These calculated values have been blurred a little, so none is exact

rutile SnO2, F in interstitial configuration in charge state -1 | approximate r2SCAN | activation energy for migration (along [0 0 1]) 0.24 eV
GeO2, interstitial Be in the +2 charge state, rutile | approximate HSE06 | migration barrier (along [0 0 1]) 0.36 eV
ZrO2, mobile interstitial Sb [+5], monoclinic | approximate r2SCAN (remark: r2SCAN's barrier changed by -0.31 eV from the smaller supercell to the larger, so it may not be converged in the cell's size) | hopping barrier for long-range diffusion (along [1 0 1]) 2.03 eV
SrTiO3 (I4/mcm), interstitially diffusing C with charge +4, tetragonal | approximate r2SCAN | rate-limiting migration barrier (in all three dimensions) 2.19 eV